crystal & symmetry & functional & −Re(ε)/Im(ε) at a wavelength of 633 nm \\
\hline
Mg12B9Sb8Ir4Ru3 & C2/m, no. 12 & ML-r²SCAN & 0.02 \\
AuPd6Ti & P4/mmm, no. 123 & ML-r²SCAN & 0.21 \\
Nb10Mo3Ir3Rh4 & Cmmm & ML-r²SCAN & 0.04 \\
Ni3CuYSb & I4/mmm, no. 139 & ML-r²SCAN & 0.33 \\
MgNiTi & Imma & ML-r²SCAN & 0.13 \\
W7Ti & R-3m, no. 166 & ML-r²SCAN & 0.07 \\
LaScIn6 & P63/mmc & ML-r²SCAN & 0.67 \\
Rh4Ni3Ge & I4/mmm, no. 139 & ML-r²SCAN & 0.37 \\